Calculated results with some random noise added

α-GaN, cadmium at the gallium position next to scandium at the gallium position by approximate DFT-HSE06 -> E<sub>b</sub> (E<sub>F</sub> at midgap, positive means attraction) 0.3 eV
HfO2 (Pca21), N on O's site next to Ti on Hf's site by approximate DFT-HSE06 -> E<sub>b</sub> (E<sub>F</sub> at midgap, positive means attraction) 0.06 eV
β-Ga<sub>2</sub>O<sub>3</sub>, migration of the copper interstitial, charge state +2, unpaired electrons: 1 by approximate DFT-r2SCAN -> migration barrier along [0 1 0] 0.24 eV
monoclinic ZrO<sub>2</sub> (#14), aluminum at the zirconium position next to fluorine at the oxygen position by approximate DFT-HSE06 -> E<sub>b</sub> (E<sub>F</sub> at the CBM, positive means attraction) 0.04 eV
4H-SiC, oxygen at the carbon position next to an interstitial hydrogen atom by approximate DFT-HSE06 -> E<sub>b</sub> (O<sub>C</sub><sup>0</sup> + H<sub>i</sub><sup>-1</sup> → (O<sub>C</sub>-H<sub>i</sub>)<sup>-1</sup>, positive means attraction) 0.37 eV
quartz (SiO<sub>2</sub>) (#154), interstitial hydrogen atom next to an interstitial hydrogen atom by approximate DFT-HSE06 (remark: the host may rearrange around H_i–H_i(-2)) -> E<sub>b</sub> (H<sub>i</sub><sup>-1</sup> + H<sub>i</sub><sup>-1</sup> → (H<sub>i</sub>-H<sub>i</sub>)<sup>-2</sup>, positive means attraction) -0.7 eV
monoclinic ordered Hf<sub>0.5</sub>Zr<sub>0.5</sub>O<sub>2</sub> (#7), magnesium at the hafnium position next to tantalum at the hafnium position, modeled as an ordered alloy by approximate DFT-HSE06 -> E<sub>b</sub> (Mg<sub>Hf</sub><sup>-2</sup> + Ta<sub>Hf</sub><sup>+1</sup> → (Mg<sub>Hf</sub>-Ta<sub>Hf</sub>)<sup>-1</sup>, positive means attraction) 0.66 eV
c-Si, aluminum substitutional next to an interstitial nickel atom by approximate DFT-HSE06 -> E<sub>b</sub> (E<sub>F</sub> at the VBM, positive means attraction) 1.12 eV
theta-Al<sub>2</sub>O<sub>3</sub>, silicon at the aluminum position next to an aluminum-site vacancy by approximate DFT-HSE06 (remark: the host may rearrange around Si_Al–v_Al(0)) -> E<sub>b</sub> (neutral pair from neutral constituents, positive means attraction) 5.19 eV